Estimates, from a fitted model

compound | ML-estimated bandgap [eV]
KLaS3 | 2.69
CsCe2AgS4 | 1.96
PbB2Si2O8 | 5.10
Cu1.9Ni0.1O [Pn-3m, No. 224] | 2.35
Ag1.715InSb5.75Se11Cu0.035 | 0.92
Cu1.72Ge0.891Se4Sn0.099Zn1.16 | 1.35
AgHgAsSe3 | 1.44
Al0.56Ga0.44As0.6P0.4 | 2.12
La4(GeS4)3 | 2.75
LiYb0.06Eu0.94H3 | 1.48
NiSiTe3 [R-3, No. 148] | 0.37
YSnO2F | 2.90
CsDyZnTe2.4Se0.6 | 1.79
In2FeS3.7Se0.3 | 1.36
Zn2As3Sb | 0.75
Cs2AgAs | 1.31
Cu3Na0.99Li0.01Sn2O6 | 2.22
Zn0.84Bi0.16O | 2.70
Cs3Ga3Ge7S20 | 3.25
Al0.2In0.8CuSe2 | 1.22
Ce2Zr0.75Ge0.25S5 [Pnma] | 1.74
Li2Tb4Cu4S9 | 1.95
In2SiAg2Te6 | 1.16
Tl2Ag2SnS4 | 1.89
AgSe | 0.82
Ga0.6In0.4CuS2 | 1.95
Li2MgSn3Se8 | 1.44
RbCaCS3F | 4.13
Cs2Pt0.8I6O0.2 | 1.09
Fe0.99Al0.01F2 | 5.83
TlCrAs2Se6 | 0.87
Ba0.94Sr0.06TaP5O16 | 5.22